Rough figures, taken from calculations and perturbed at random

compound	space group	system	method	remark	result
β-Ga2O3	C2/m	nearest-neighbor pair of a zinc atom occupying a gallium site and carbon at an oxygen site	approximate HSE06	-	binding energy (positive if they attract) (C_O(+4) + Zn_Ga(-1) → C_O–Zn_Ga(+3)) 2.31 eV
2H-WSe2	-	Cl on Se's site next to interstitial H	approximate HSE06	-	reaction energy gain for Cl_Se(+1) + H_i(0) → Cl_Se–H_i(+1) 0.03 eV
wurtzite ZnO	-	Cl on O's site next to N on O's site	approximate HSE06	-	binding energy for all-neutral constituents 1.83 eV
wurtzite GaN	-	1NN complex of Fe on the Ga sublattice with the V_N defect	approximate HSE06	-	fixed-charge binding energy for Fe_Ga(0) + v_N(+1) → Fe_Ga–v_N(+1) 0.23 eV
bulk hexagonal BN	-	Mg on B's site next to a vacancy of N	approximate HSE06	-	binding energy (positive if they attract) (Mg_B(-1) + v_N(-1) → Mg_B–v_N(-2)) 2.55 eV
monoclinic ZrO2	-	1NN complex of C occupying one O site with Sr occupying one Zr site	approximate HSE06	the host may rearrange around C_O(+4)	binding energy of the +2 complex 2.65 eV
α-Al2O3	-	Cl on O's site next to a vacancy of Al	approximate HSE06	Cl_O–v_Al can rearrange into a lower defect; v_Al can rearrange into a lower defect	binding energy (positive if they attract) (Cl_O(+1) + v_Al(-1) → Cl_O–v_Al(0)) 3.07 eV
α-quartz SiO2	-	B on Si's site next to Ga on Si's site	approximate HSE06	-	binding energy for B_Si(0) + Ga_Si(-1) → B_Si–Ga_Si(-1) 0.61 eV
3C-SiC	F-43m	1NN complex of the V_Si defect with an empty Si lattice site	approximate HSE06	v_Si–v_Si(0) can rearrange into a lower defect; v_Si can rearrange into a lower defect	binding energy (positive if they attract) (v_Si(0) + v_Si(0) → v_Si–v_Si(0)) 0.46 eV
bulk 2H-MoS2	-	Se at a site normally held by S in the first coordination shell of the S vacancy	approximate HSE06	Se_S–v_S(-1) has its parts in two layers	stabilization energy of the pair in Se_S(0) + v_S(-1) → Se_S–v_S(-1) 0.64 eV
diamond cubic Si	Fd-3m	Au on Si's site next to interstitial vanadium (V, which isn't a vacancy)	approximate HSE06	-	binding energy of the complex (energy cost of separating the pair) for EF at the VBM 0.66 eV
monoclinic HfO2	-	calcium replacing a hafnium atom beside barium in place of one hafnium atom	approximate HSE06	-	complex binding energy for total charge -4 -0.9 eV